Neural-network predictions:

Sr$_{3}$YB$_{24}$ (space group P2$_{1}$/m) was studied in ML-DFT-r2SCAN, where its permittivity at 633 nm (ε1) equals 7.

Within ML-DFT-r2SCAN, ZrSn$_{2}$ (space group Cmmm) is found to have an elastic constant (C44) of 51 GPa.

Within ML-DFT-r2SCAN, Sr$_{2}$Pd$_{6}$AuGe (space group C2/m) (remark: probably metallic, and in good metals electrons carry most of the heat) is found to have a minimum lattice thermal conductivity of 0.55 W/(m K).

Nd$_{5}$Ge$_{3}$C (space group P6$_{3}$/mcm) was studied in ML-DFT-r2SCAN, where its elastic constant (C13) equals 42 GPa.

Within ML-DFT-r2SCAN, Mg$_{4}$P$_{6}$N$_{12}$S (space group I$\bar{4}$3m) (at 300 kelvin) is found to have a frequency below which heat is carried (50%) of 85 cm-1.

Within ML-DFT-r2SCAN, Sr$_{2}$Ni$_{3}$VAs$_{4}$ (space group P2/m) is found to have a rms Fermi velocity of 2.8 ×10⁵ m/s.

BaPu$_{2}$N$_{3}$ (space group Imm2) was studied in ML-DFT-r2SCAN, where its magnetisation equals 1.01 T.

Within ML-r²SCAN+rVV10, V3Cr3Pt2Se8O8 (space group P-6m2) is found to have an elastic constant (C12) of 68 GPa.

Ni$_{2}$Ca$_{2}$As$_{2}$O (space group P6$_{3}$/mmc) was studied in ML-r²SCAN+rVV10, where its transverse sound speed equals 2.9 km/s.

Ta$_{5}$Ni$_{4}$Ge$_{4}$Mo$_{5}$ (space group P$\bar{3}$) was studied in ML-DFT-r2SCAN, where its density equals 12 g/cm³.

Sr$_{2}$SnS$_{3}$ (space group P$\bar{3}$m1) (at 300 kelvin) was studied in ML-r²SCAN+rVV10, where its median speed (heat carriers) equals 2.2 km/s.

Within ML-DFT-r2SCAN, RbAu(BrO3)4 (space group C2) is found to have a reflectance below the gap of 0.09.